All values below are estimates from a machine-learned model of what the named method would give, not calculations or measurements. Some random noise has been added.

ML-HSE puts the pair binding energy (neutral pair from neutral constituents, isolated defects minus complex) for Br on O's site next to Hf on Al's site in theta-Al2O3 (C2/m) at about -0.1 eV.
System: a Sc dopant on a Si site adjacent to an interstitial Ti atom in 4H-silicon carbide (#186); functional: ML-HSE; pair binding energy for neutral pair from neutral constituents (energy released on pairing): 3.2 eV.
Here the binding energy of the complex (neutral defects, positive = bound) for a carbon–silver defect pair (C_i–Ag_i) in B3 AlAs is given by ML-HSE as 1.3 eV.
The binding energy (positive if they attract) (between neutral defects) for a Zn–Be defect pair (Zn_i–Be_Zr) in zircon (ZrSiO4), according to ML-HSE, is 8.3 eV.
According to ML-HSE, the binding energy for neutral pair from neutral constituents (isolated defects minus complex) for a vacancy of O next to Si on O's site in wurtzite BeO (P63mc) equals 2.3 eV.
Our ML-HSE estimate of the pairing energy (isolated neutral defects minus neutral pair, positive if bound) for one O atom in place of a host S atom with a single C adatom as its nearest neighbour in monolayer MoS$_2$ is 1.10 eV.
Method: ML-HSE; property: E_bind for neutral defects (> 0 is attractive); structure: an Au–Pd defect pair (Au_i–Pd_i) in monoclinic ZrO2; value: 3.0 eV.
If ML-HSE is used for a defect pair of O incorporated on the N sublattice and interstitial vanadium in gallium nitride, the resulting binding energy of the complex (neutral defects, energy cost of separating the pair) is 0.69 eV.
The entry for the 1NN complex of the Ag adatom with Na substituting for Mo in monolayer MoS$_2$ records the ML-HSE binding energy (separated minus paired, all defects neutral) as 2.4 eV.
The binding energy (positive if they attract) (between neutral defects) obtained with ML-HSE for a pair made of a Zn vacancy and a substitutional Si impurity at the S site (V_{Zn}–Si_{S}) in cubic zinc sulphide is 2.3 eV.
In the case of an interstitial Ni atom next to substitutional Li in C (Fd-3m), the binding energy (positive if they attract) (between neutral defects) from ML-HSE is 10.2 eV.
The ML-HSE value of the pairing energy for neutral pair from neutral constituents (isolated defects minus complex) for the (Co_i–Sb_S) defect complex in tungstenite (WS2) (P63/mmc) is 0.90 eV.
According to ML-HSE, the pairing energy (neutral defects, positive = bound) for the P$_{Cd}$–W$_{Cd}$ complex in zinc-blende cadmium telluride (F$\bar{4}$3m, No. 216) equals 0.8 eV.
